Surrogate-model predictions

| Compound | Theory | Remark | Work of separation [J/m²] |
|---|---|---|---|
| I4/mmm Ca4Sb2O(001) on R-3m RbLuS2(0001) | ML-r²SCAN+rVV10 | - | 0.22 |
| R-3m SrSn2As2(0001) on P6/mmm ThNi2(0001) | ML-r²SCAN+rVV10 | - | 2.27 |
| PtSb(10-10)/PdGe(111) | ML-r²SCAN+rVV10 | - | 1.6 |
| Pm-3m LuPd(110) on Fm-3m LaMg3(110) | ML-r²SCAN+rVV10 | - | 1.91 |
| La2BiO2(103)/ZnSe(110) | ML-r²SCAN+rVV10 | this method failed a lab check: work of separation | 0.65 |
| Pd2Si(11-21)/IrGe(011) | ML-r²SCAN+rVV10 | - | 2.71 |
| P3121 Te(10-10) on R-3m Ba3V2O8(01-15) | ML-r²SCAN+rVV10 | - | 0.32 |
| Pd7Se4(010)/TiPtGe(110) | ML-r²SCAN+rVV10 | this method failed a lab check: work of separation | 2.81 |
| BaMg2P2(0001)/BaZnO2(0001) | ML-r²SCAN+rVV10 | - | 1.17 |
| Sc2S3(001)/CuAlS2(110) | ML-r²SCAN+rVV10 | - | 1.31 |
| Fm-3m Pt(110) on P42/mnm IrO2(100) | ML-r²SCAN+rVV10 | - | 2.54 |
| SrPd2(110)/PrPt2(110) | ML-r²SCAN+rVV10 | - | 3.23 |